Estimated by a model fitted to DFT

P63/mmc Ti3AlC2(0001) on Fm-3m PbF2(111) / ML-predicted r²SCAN+rVV10 (remark: this method failed a lab check: work of separation) / interface separation energy: 2.49 J/m2
Fm-3m NbC(100) on Cmce Ga(111) / ML-predicted r²SCAN+rVV10 / interface separation energy: 1.54 J/m2
B-type pentoxide-structured Nb2O5(100) with a Zr(0001) overlayer / ML-predicted r²SCAN+rVV10 (remark: this method failed a lab check: a work of adhesion's change between two substrates) / work of interfacial separation per unit area: 4.26 J/m2
Dy2O2Te(103) with a LaCd(110) overlayer / ML-predicted r²SCAN+rVV10 (remark: this method failed a lab check: work of separation) / interface separation energy: 1.5 J/m2
ScB12(110) with a ZrB12(110) overlayer / ML-predicted r²SCAN+rVV10 / interface separation energy: 6.21 J/m2
P63/mmc Sr(10-10) on R-3m PtCoO2(0001) / ML-predicted r²SCAN+rVV10 / interface separation energy: 4.57 J/m2
TiO2(101) (P4_2/mnm) with a Nb2AlC(0001) overlayer / ML-predicted r²SCAN+rVV10 (remark: this method failed a lab check: work of separation) / interface separation energy: 3.08 J/m2
MgF2(100) with a NbSe2(0001) overlayer / ML-predicted r²SCAN+rVV10 (remark: this method failed a lab check: work of separation) / interface separation energy: 0.23 J/m2
Cu2ZnSnS4(001) with a SrZnF4(001) overlayer / ML-predicted r²SCAN+rVV10 / interface separation energy: 0.75 J/m2
monoclinic Ga2O3(100) with a LaS(100) overlayer / ML-predicted r²SCAN+rVV10 (remark: this method failed a lab check: work of separation) / interface separation energy: 0.97 J/m2
Cu3TaSe4(100) with a HfGe2(010) overlayer / ML-predicted r²SCAN+rVV10 (remark: this method failed a lab check: work of separation) / interface separation energy: 0.86 J/m2
SrAgP(10-10) with a Ta2AlC(0001) overlayer / ML-predicted r²SCAN+rVV10 (remark: this method failed a lab check: work of separation) / interface separation energy: 2.51 J/m2
Cmcm CrB(010) on Fm-3m K2Te(111) / ML-predicted r²SCAN+rVV10 (remark: this method failed a lab check: work of separation) / interface separation energy: 0.47 J/m2
BiCuS2(001) with a Nb(110) overlayer / ML-predicted r²SCAN+rVV10 (remark: this method failed a lab check: work of separation) / interface separation energy: 3.13 J/m2
K-terminated cubic perovskite-structured KMgF3(001) with a Ti(0001) overlayer / ML-predicted r²SCAN+rVV10 (remark: this method failed a lab check: a work of adhesion's change between two substrates) / work of interfacial separation per unit area: 0.52 J/m2
P63mc AlN(0001)A on R-3 Ba2BiSbO6(0001) / ML-predicted r²SCAN+rVV10 / interface separation energy: 2.52 J/m2
Pm-3m Cu3Au(100) on R-3m CaCN2(01-12) / ML-predicted r²SCAN+rVV10 (remark: this method failed a lab check: work of separation) / interface separation energy: 0.88 J/m2
Pm-3m TbMg(100) on I-42d CuAlTe2(110) / ML-predicted r²SCAN+rVV10 (remark: this method failed a lab check: work of separation) / interface separation energy: 2.14 J/m2
I4/mcm CoSn2(101) on P-3m1 Ta2C(10-10) / ML-predicted r²SCAN+rVV10 / interface separation energy: 3.75 J/m2
RbF(100) with a PrMg(110) overlayer / ML-predicted r²SCAN+rVV10 (remark: this method failed a lab check: work of separation) / interface separation energy: 0.36 J/m2
Si(100) with a ScB2(0001) overlayer / ML-predicted r²SCAN+rVV10 (remark: this method failed a lab check: work of separation) / interface separation energy: 3.43 J/m2
RuSb2(101) with a ZrN(100) overlayer / ML-predicted r²SCAN+rVV10 (remark: this method failed a lab check: work of separation) / interface separation energy: 1.96 J/m2
zircon-structured YPO4(100) with a Co(0001) overlayer / ML-predicted r²SCAN+rVV10 (remark: this method failed a lab check: a work of adhesion's change between two substrates) / work of interfacial separation per unit area: 0.82 J/m2
tungsten carbide-structured MoC(10−11) with a CoAl(110) overlayer / ML-predicted r²SCAN+rVV10 (remark: this method has passed no lab check, and failed one on pairs that react) / work of interfacial separation per unit area: 3.7 J/m2
SrCl2(111) with an InAs(111)A overlayer / ML-predicted r²SCAN+rVV10 / interface separation energy: 0.26 J/m2
Cmcm HfTe5(010) on Cmcm ScGe2(010) / ML-predicted r²SCAN+rVV10 / interface separation energy: 1.14 J/m2
PtO2(110) with an YSb(100) overlayer / ML-predicted r²SCAN+rVV10 (remark: this method failed a lab check: work of separation) / interface separation energy: 2.53 J/m2
Ta2Se(001) with a Zr2Si(101) overlayer / ML-predicted r²SCAN+rVV10 / interface separation energy: 1.3 J/m2
Ca3VN3(001) with a SrSn(010) overlayer / ML-predicted r²SCAN+rVV10 (remark: this method failed a lab check: work of separation) / interface separation energy: 0.76 J/m2
TiN(100) with a LaRh2(110) overlayer / ML-predicted r²SCAN+rVV10 / interface separation energy: 2.35 J/m2
Si(100) with a BaHBr(001) overlayer / ML-predicted r²SCAN+rVV10 / interface separation energy: 0.35 J/m2
P4/mmm FePt(001) on Pm-3m NdCd(100) / ML-predicted r²SCAN+rVV10 / interface separation energy: 4.44 J/m2